Estimates, from a fitted model

For each compound: ML-estimated melting temperature [K]; ML-estimated highest phonon frequency [cm^-1]; ML-estimated formation enthalpy [eV/atom]
BO$_{2}$: 411 1678 -1.97
BaScPdF$_{9}$: 856 666 -3.05
Cs$_{9}$I$_{24}$Sb$_{4}$Tb: 865 165 -1.13
Cs$_{2}$LaCl$_{5}$: 1018 222 -2.56
Na2PbF4: 901 371 -2.65
Ba6Tb3Ga2Co3N12: 1551 753 -0.94
K6NaLaO5: 1162 436 -1.86
CdSiTeIrO$_{8}$: 1290 923 -1.59
ScPt$_{2}$I$_{7}$: 782 250 -0.65
Ga$_{2}$O: 828 440 -1.06
C$_{3}$H$_{2}$P$_{2}$ClF$_{4}$: 297 2427 -0.95
Zn3Er2(PS4)4: 1125 592 -0.89
Al$_{12}$S: 969 362 -0.18
Sr$_{0.8}$Cd$_{0.2}$F$_{2}$ [#225]: 1540 358 -3.85
Li$_{13}$Tl$_{2}$Sn$_{6}$: 905 365 -0.36
As0.75Sb0.25: 892 225 -0.03
Si3Cu5: 1065 376 -0.06
RbV2Cd4Bi5S17: 1064 401 -0.61
CsBaCl$_{3}$: 1071 188 -2.70
V2As: 1947 340 -0.52
NiHfF$_{6}$: 1340 658 -3.34
Nb$_{4}$AlO$_{3}$: 1955 577 -1.74
Cs$_{5}$Cd$_{3}$H$_{11}$: 546 1407 -0.21
BC$_{3}$: 1835 1856 0.16